According to ML-DFT (r2SCAN), rhombohedral PoTe15O48 [R-3, no. 148] (at T = 300 K) has an isotopically pure lattice thermal conductivity of 27.1 W/(m K).